| compound | symmetry | theory | remark | highest-frequency Γ mode without LO–TO splitting [cm-1] |
|---|---|---|---|---|
| Ho2MnCuW2Cl2O10 | P-1 | ML-DFT-r2SCAN | without LO-TO splitting | 908 |
| Mg2Cu(PO4)2 | P2_1/c | ML-r2SCAN+U | without LO-TO splitting | 1150 |
| Ca2V3Pd | P6_3/mmc | ML-DFT-r2SCAN | without LO-TO splitting | 259 |
| Ba6ZrS8 | Fm-3m | ML-DFT-r2SCAN | without LO-TO splitting | 279 |